# Approximate values from a learned model for known or invented materials (not simulated directly)

Calculations on Sc4CoAl3 [P4/mmm] with ML-r²SCAN yield a shear modulus of 53 GPa. With ML-r²SCAN, we obtain for La2Pa3Fe4Ge2N6 [R-3] an estimated band gap of 0.0 eV. Calculations on glassy Co0.77W0.23 with ML-r²SCAN (remark: a learned potential made the glass) yield a density of 12.2 g/cm³. With ML-HSE06, we obtain for the (211) Lu4C3 surface [I-43d] (from the bulk band edges) an ionization energy of 3.3 eV.